Surrogate-model predictions

With surrogate HSE06, we obtain for the C_O-Co_i complex in α-Al2O3 a binding energy (positive if they attract) (between neutral defects) of 5.06 eV.

With ML-estimated hybrid DFT (HSE06), we obtain for gallium on the cadmium site next to a vanadium interstitial defect in cadmium telluride (CdTe) a binding energy of the complex (positive means attraction) for (Ga_{Cd}-vanadiumᵢ)× formed from Ga_{Cd}• + vanadiumᵢ× + e⁻ of 0.26 eV.

Calculations on a complex of Al on the Mo site and Sn replacing a Mo atom in molybdenite (MoS2) (P63/mmc) with ML-estimated HSE06 yield a Fermi-level-dependent binding energy at the conduction band's bottom of -1.54 eV.

With ML-predicted HSE06, we obtain for Si substituting for Zr next to a W_Zr substitution in monoclinic ZrO2 a binding energy for E_F pinned at mid-gap of 0.68 eV.

Calculations on the Hf_Zn-Co_i pair in wurtzite ZnO (P63mc) with surrogate HSE06 yield a binding energy (positive if they attract) (between neutral defects) of -0.7 eV.

With ML-HSE06, we obtain for a complex of a P_C substitution and interstitial Cr in diamond a binding energy when E_F lies at the conduction band's bottom of 2.84 eV.

With ML-estimated HSE06, we obtain for the nearest-neighbour configuration of a single Na interstitial and P on the Si sublattice in Si-I a neutral binding energy of 0.07 eV.

Calculations on the nearest-neighbour pair of Fe on the Mg sublattice and the Zn-on-Mg substitution in B1 MgO with ML-estimated HSE06 yield a binding energy evaluated at the conduction band's bottom of 0.17 eV.

Calculations on Mg on the Al sublattice and the Ni-on-Al substitution on neighbouring sites in wurtzite AlN with estimated HSE06 yield a fixed-charge binding energy for Mg_Al(-1) + Ni_Al(-2) → Mg_Al–Ni_Al(-3) of -0.91 eV.

Calculations on Fe on the Zr sublattice immediately neighbouring Ga on the Hf sublattice in HfZrO4 (Pc) (an ordered alloy) with ML-estimated HSE06 yield a charge-conserving binding energy for Fe_Zr(-1) + Ga_Hf(-1) → Fe_Zr–Ga_Hf(-2) of -0.03 eV.

Calculations on the Re_In substitutional defect paired with Ge substituting for Ga at nearest-neighbour distance in CuAu-I ordered InGaAs2 (P-4m2) (an ordered alloy) with ML-predicted HSE06 yield a charge-neutral pair binding energy of 0 eV.

With estimated HSE06, we obtain for Be on Si's site next to a vacancy of Ge in zinc-blende SiGe (an ordered alloy) a binding energy of the pair in charge state 0 of 1.14 eV.

Calculations on a complex of a Be atom occupying an In site and a Na interstitial in zinc-blende InP with ML-predicted HSE06 yield a binding energy (Fermi level at mid-gap) of 0.39 eV.

Calculations on interstitial Mn beside substitutional Cd on the Sn sublattice in rutile SnO2 (P42/mnm) with surrogate HSE06 yield a binding energy associated with Cd_Sn(-2) + Mn_i(+3) → Cd_Sn–Mn_i(+1) of 3.56 eV.

Calculations on As substituting for N with the Ag-on-Ga substitution as its nearest neighbour in wurtzite GaN (P63mc) with ML-HSE06 yield a pair binding energy (Ag_Ga(-2) + As_N(0) → Ag_Ga–As_N(-2)) of 0.2 eV.

With ML-HSE06, we obtain for Zr at a Si site paired with interstitial O in β-Si3N4 a E_B (neutral) of 0.95 eV.